ML-HSE06 + spin-orbit coupling gives the Hg$_{0.0625}$Zn$_{0.75}$Cd$_{0.1875}$S$_{0.75}$Te$_{0.25}$/AlAs interface, (001) orientation, at the in-plane lattice constant of Al$_{0.3125}$Ga$_{0.6875}$As (remark: this method failed a lab check) a valence band offset E$_{v}$(Hg$_{0.0625}$Zn$_{0.75}$Cd$_{0.1875}$S$_{0.75}$Te$_{0.25}$) − E$_{v}$(AlAs) of -0.22 eV. ML-r2SCAN+rVV10 with HSE06 band edges predicts that P63/mmc Lu(0001) on R-3m Ge4As2Te7(0001) (remark: this method failed a lab check) has an n-type barrier height of 0.03 eV.